Surrogate-model predictions

formula & method & work of separation [J/m^2] \\
\hline
TaSi2(0001) on an YB6(110) substrate & ML-predicted r²SCAN+rVV10 & 3.1 \\
I4/mmm Pt2Si(100) on Fm-3m HoS(100) & ML-predicted r²SCAN+rVV10 & 2.1 \\